According to ML-r2SCAN with HSE06 band edges, MgPd on SiGe(001) (remark: this method failed a lab check) has a barrier height ΦBn of 0.65 eV.
At the ML-r2SCAN with HSE06 band edges level, Y3Au2 on Si(001), with segregated P (remark: this method failed a lab check) shows a barrier height ΦBn of 0.17 eV.
According to ML-r2SCAN with HSE06 band edges, TiSi2 on AlN(0001) (remark: this method failed a lab check) has a barrier height ΦBn of 2.68 eV.
According to ML-r2SCAN with HSE06 band edges, MgIr2/AlN(000-1) (remark: this method failed a lab check) has a barrier height ΦBn of 2.33 eV.